* RbCrAs2O7 (space group P-1, No. 2): ML-HSE06 electronic part of the polarisability (αel) 14.7 Å³ per formula unit
* SrAg3Au2 (space group Cmcm): ML-r²SCAN K 74 GPa